AuGaCr<sub>4</sub>S<sub>8</sub> (F-43m) (at 300 kelvin) was studied in ML-r²SCAN, where its κ<sub>lat</sub> without phonon-isotope scattering equals 4.1 W/mK.

CaGa2Te4 (P4/nbm) (temperature: 300) was studied in ML-r2SCAN+rVV10, where its Tr(κ<sub>L</sub>)/3 of the isotopically pure material at 300 K (BTE, r2SCAN functional) equals 1.48 W/mK.

Within ML-r²SCAN, Cs<sub>3</sub>GaO<sub>3</sub> (P2<sub>1</sub>/c) (at 300 kelvin) is found to have a κ<sub>lat</sub> without phonon-isotope scattering of 0.61 W/mK.

Within ML-r2SCAN+rVV10, Cu<sub>2</sub>SrSnTe<sub>4</sub> (I-4) is found to have a Tr(κ<sub>L</sub>)/3 of the isotopically pure material at 300 K (BTE, r2SCAN functional) of 0.81 W/mK.

Within ML-r²SCAN, Al<sub>4</sub>SnSiAs<sub>4</sub> (P3m1) is found to have a Tr(κ<sub>L</sub>)/3 of the isotopically pure material at 300 K (BTE, r2SCAN functional) of 56 W/mK.

Within ML-r2SCAN+rVV10, CaBi<sub>2</sub>ZrS<sub>6</sub> (P2/m) (at 300 kelvin) is found to have a κ<sub>lat</sub> without phonon-isotope scattering of 2.25 W/mK.

gratonite Pb<sub>9</sub>As<sub>4</sub>S<sub>15</sub> (temperature: 300) was studied in ML-r2SCAN+rVV10, where its Tr(κ<sub>L</sub>)/3 of the isotopically pure material at 300 K (BTE, r2SCAN functional) equals 0.45 W/mK.

Within ML-r²SCAN, La<sub>4</sub>AlGe<sub>2</sub>PS<sub>14</sub> (P-1) (temperature: 300) is found to have a Tr(κ<sub>L</sub>)/3 of the isotopically pure material at 300 K (BTE, r2SCAN functional) of 1.41 W/mK.

Within ML-r2SCAN+rVV10, RaGa<sub>6</sub>Te<sub>6</sub>As<sub>10</sub> (Cm) (at 300 kelvin) is found to have a κ<sub>lat</sub> without phonon-isotope scattering of 2.11 W/mK.

NiGaRhO4 (P4122) (at 300 K) was studied in ML-r2SCAN+U, where its κ<sub>lat</sub> without phonon-isotope scattering equals 43 W/mK.

Within ML-r2SCAN+rVV10, Te<sub>2</sub>CaAs<sub>2</sub> (Pnnm) is found to have a Tr(κ<sub>L</sub>)/3 of the isotopically pure material at 300 K (BTE, r2SCAN functional) of 1.53 W/mK.

Si3N4 (P-43m) (temperature: 300) was studied in ML-r²SCAN, where its Tr(κ<sub>L</sub>)/3 of the isotopically pure material at 300 K (BTE, r2SCAN functional) equals 227 W/mK.

Within ML-r²SCAN, AlSiC<sub>2</sub> (P-3m1) (temperature: 300) is found to have a Tr(κ<sub>L</sub>)/3 of the isotopically pure material at 300 K (BTE, r2SCAN functional) of 78 W/mK.

Within ML-r²SCAN, ScAgBi<sub>2</sub>WSeS<sub>6</sub> (Cmc2<sub>1</sub>) (at 300 kelvin) is found to have a κ<sub>lat</sub> without phonon-isotope scattering of 1.02 W/mK.

Cs2NbSnBr8F2 (P1) was studied in ML-r2SCAN+rVV10, where its Tr(κ<sub>L</sub>)/3 of the isotopically pure material at 300 K (BTE, r2SCAN functional) equals 0.36 W/mK.

Within ML-r²SCAN, metavariscite-type InPO<sub>4</sub>·2H<sub>2</sub>O (at 300 kelvin) is found to have a κ<sub>lat</sub> without phonon-isotope scattering of 2.21 W/mK.

Within ML-r²SCAN, Ag<sub>2</sub>CdGeSe<sub>4</sub> (Pna2<sub>1</sub>) is found to have a Tr(κ<sub>L</sub>)/3 of the isotopically pure material at 300 K (BTE, r2SCAN functional) of 0.40 W/mK.

ZnScCoO4 (R3m) was studied in ML-r²SCAN, where its Tr(κ<sub>L</sub>)/3 of the isotopically pure material at 300 K (BTE, r2SCAN functional) equals 23.8 W/mK.

Within ML-r2SCAN+U, calcium pyrotantalate (Pmmm) (at 300 kelvin) is found to have a κ<sub>lat</sub> without phonon-isotope scattering of 3.9 W/mK.

Within ML-r2SCAN+U, BaMn<sub>2</sub>(As<sub>2</sub>O<sub>7</sub>)<sub>2</sub> (Pmm2) (at 300 kelvin) is found to have a κ<sub>lat</sub> without phonon-isotope scattering of 2.51 W/mK.

C<sub>16</sub>H<sub>19</sub>BrO<sub>3</sub>S (P-1) was studied in ML-r²SCAN, where its Tr(κ<sub>L</sub>)/3 of the isotopically pure material at 300 K (BTE, r2SCAN functional) equals 1.26 W/mK.

Within ML-r²SCAN, SnRe2O6 (P-31m) (evaluated at temperature T = 300 K) is found to have a κ<sub>lat</sub> without phonon-isotope scattering of 25.9 W/mK.

InSiSe<sub>3</sub> (P4/mbm) (temperature: 300) was studied in ML-r2SCAN+rVV10, where its Tr(κ<sub>L</sub>)/3 of the isotopically pure material at 300 K (BTE, r2SCAN functional) equals 2.28 W/mK.

Ca<sub>2</sub>Hf<sub>2</sub>AlN<sub>5</sub> (P6<sub>3</sub>/mcm) (at 300 kelvin) was studied in ML-r²SCAN, where its κ<sub>lat</sub> without phonon-isotope scattering equals 10.7 W/mK.